Estimated by a model fitted to DFT

Formula	Method	Remark	Work of separation [J/m^2]
CoPt(101)/Ta₂O₅(110) stack	ML-estimated r²SCAN+rVV10	this method failed a lab check: work of separation	1.01
F-43m BeTe(110) on Fm-3m Li2Te(110)	ML-estimated r²SCAN+rVV10	-	0.2